Machine-learning estimates, not calculations

| formula | functional | remark | result |
|---|---|---|---|
| I4/mmm TiH2(101) on I4/mmm Ba2ZrO4(001) | estimated r2SCAN+rVV10 | this method failed a lab check: work of separation | work of separation (WoS) 0.71 J/m2 |
| face-centered cubic platinum(111)/orthorhombic arsenic pentoxide (101) interface | estimated r2SCAN+rVV10 | this method failed a lab check: work of separation | work of separation (WoS) 1.17 J/m2 |
| Cu3Au-type VIr3(110)/monoclinic alumina(100) interface | estimated r2SCAN+rVV10 | this method failed a lab check: work of separation | work of separation (WoS) 1.3 J/m2 |
| I4/mmm Cs2HgO2(110) on Fd-3m Si(100) | estimated r2SCAN+rVV10 | - | work of separation (WoS) 1.62 J/m2 |
| tetragonal NbRu(110)/orthorhombic scandium monogermanide (001) interface | estimated r2SCAN+rVV10 | - | work of separation (WoS) 3.14 J/m2 |
| bct indium(110)/orthorhombic molybdenum digermanide (001) interface | estimated r2SCAN+rVV10 | - | work of separation (WoS) 2.49 J/m2 |
| Cmcm LaRh(010) on Pm-3m TiRe(111) | estimated r2SCAN+rVV10 | - | work of separation (WoS) 2.85 J/m2 |
| film of copper(001) on FeB-structured titanium monoboride (210) | estimated r2SCAN+rVV10 | this method has passed no lab check, and failed one on pairs that react | interfacial cleavage energy 3.65 J/m2 |
| β-Co(110)/tantalum nitride (10-11) [P-62m] interface | estimated r2SCAN+rVV10 | - | work of separation (WoS) 3.33 J/m2 |
| body-centered cubic sodium(111)/tetragonal RbAgO(101) interface | estimated r2SCAN+rVV10 | this method failed a lab check: work of separation | work of separation (WoS) 0.72 J/m2 |
| film of lithium(110) on CuAl2-structured ditantalum boride (101) | estimated r2SCAN+rVV10 | this method has passed no lab check, and failed one on pairs that react | interfacial cleavage energy 2.31 J/m2 |
| monoclinic CuAl(001)/trigonal Sb2Te(0001) interface | estimated r2SCAN+rVV10 | - | work of separation (WoS) 1.13 J/m2 |
| tetragonal calcium peroxide (001)/trigonal tellurium(10-10) interface | estimated r2SCAN+rVV10 | - | work of separation (WoS) 0.27 J/m2 |
| Pm-3m Fe4N(110) on R32 Ni3S2(10-11) | estimated r2SCAN+rVV10 | - | work of separation (WoS) 2.86 J/m2 |
| CsCl-type YbPd(110)/trirutile magnesium antimonate (101) interface | estimated r2SCAN+rVV10 | this method failed a lab check: work of separation | work of separation (WoS) 2.89 J/m2 |
| Fm-3m VN(100) on I4/mmm Gd2BiO2(103) | estimated r2SCAN+rVV10 | - | work of separation (WoS) 1.49 J/m2 |
| Pnma Co2Si(001) on I-42d CuBSe2(110) | estimated r2SCAN+rVV10 | this method failed a lab check: work of separation | work of separation (WoS) 1.95 J/m2 |
| tetragonal lanthanum copper oxysulfide (102)/cubic aluminum arsenide (100) interface | estimated r2SCAN+rVV10 | - | work of separation (WoS) 1.31 J/m2 |
| film of CuPd(110) on silicon carbide (10−10) (4H type) | estimated r2SCAN+rVV10 | this method failed its lab check | interfacial cleavage energy 3.14 J/m2 |
| cubic HfRu(110)/orthorhombic calcium zirconate (100) interface | estimated r2SCAN+rVV10 | this method failed a lab check: work of separation | work of separation (WoS) 2.38 J/m2 |
| tetragonal pentaniobium trisilicide (110)/monoclinic SrBi2O4(100) interface | estimated r2SCAN+rVV10 | this method failed a lab check: work of separation | work of separation (WoS) 1.62 J/m2 |
| film of platinum(111) on Ca-terminated orthorhombic perovskite-structured calcium titanate (010) | estimated r2SCAN+rVV10 | this method failed a lab check: a work of adhesion's change between two substrates | interfacial cleavage energy 1.27 J/m2 |
| I4/m Nb5Te4(100) on P63/mmc Be(10-10) | estimated r2SCAN+rVV10 | - | work of separation (WoS) 0.71 J/m2 |
| B2 TbZn(110)/1:2 ordered perovskite barium magnesium niobate (11-20) interface | estimated r2SCAN+rVV10 | this method failed a lab check: work of separation | work of separation (WoS) 1.6 J/m2 |